Approximate values from a learned model for known or invented materials.

[ML-r2SCAN] crystalline NbPd/a-ZrO₂ gate stack (remark: a learned potential made the glass): unrelaxed interfacial separation energy per unit area = 3.11 J/m2
[ML-r2SCAN] Sr₆YZn₄Si₁₁Au₃ (Fmmm): formation energy per atom = -0.54 eV per atom